Example 2.3. InAgS₄ has an ML-estimated band gap energy of 1.8 electron volts. Example 2.3. GaFeRbAs₂HO₉ has an ML-estimated band gap energy of 1.4 electron volts. Example 2.3. TiO₁.₉Se₀.₁ has an ML-estimated band gap energy of 1.7 electron volts. Example 2.3. Tb₅O₁₀Se₂Br₀.₀₆Cl₂.₉₄ has an ML-estimated band gap energy of 4.7 electron volts. Example 2.3. AgDyTeSe has an ML-estimated band gap energy of 1.3 electron volts. Example 2.3. In₄ZnAl₂Te₁₀ has an ML-estimated band gap energy of 2.0 electron volts. Example 2.3. K₀.₄Rb₁.₆HgS₂ has an ML-estimated band gap energy of 2.8 electron volts. Example 2.3. NaErP₂S₅.₈₈Te₀.₁₂ has an ML-estimated band gap energy of 2.4 electron volts. Example 2.3. CeSe₀.₀₄S₀.₉₆F has an ML-estimated band gap energy of 1.8 electron volts. Example 2.3. MnSrNa₃N₃ (R3̄, No. 148) has an ML-estimated band gap energy of 2.4 electron volts. Example 2.3. Gd₁.₉₈Er₀.₀₂MoO₆ (C2/c, No. 15) has an ML-estimated band gap energy of 3.0 electron volts. Example 2.3. LiMgAgGeSe4 has an ML-estimated band gap energy of 2.0 electron volts. Example 2.3. SrCaSiS4 has an ML-estimated band gap energy of 3.6 electron volts. Example 2.3. Fe0.1Ru0.9AsS has an ML-estimated band gap energy of 0.9 electron volts. Example 2.3. Ge₀.₅₄Si₀.₄₆ has an ML-estimated band gap energy of 0.67 electron volts. Example 2.3. Rb2Ga3AgSe6 has an ML-estimated band gap energy of 1.8 electron volts.